Surrogate-model predictions

ML-predicted HSE06 run on monoclinic HfO2 (space group P21/c), Mg on Hf's site next to interstitial vanadium (V, which isn't a vacancy) finished: binding energy Eb (positive = bound) for Mg_{Hf}²⁻ + vanadiumᵢ³⁺ → (Mg_{Hf}-vanadiumᵢ)⁺ = 2.57 eV
estimated HSE06 run on 4H-SiC (space group P63mc), Pd_C-Pt_C complex finished: binding energy evaluated at mid-gap = 1.24 eV
ML-predicted r2SCAN run on Al2O3, interstitial Ge in charge state +2, θ-phase finished: migration barrier = 0.93 eV
ML-predicted HSE06 run on baddeleyite (ZrO2), interstitial F next to interstitial O (remark: shallow levels aren't counted) finished: (-1/-3) level measured from the valence band maximum = 2.6 eV